crystal & symmetry & functional & result \\
\hline
CsU2O6 & Imma, No. 74 & ML-r²SCAN+U & electron DOS effective mass 19.7 m_0 \\
NaYMnS3 & Cmcm & ML-DFT-r2SCAN & paramagnetic Curie–Weiss temperature -357 K \\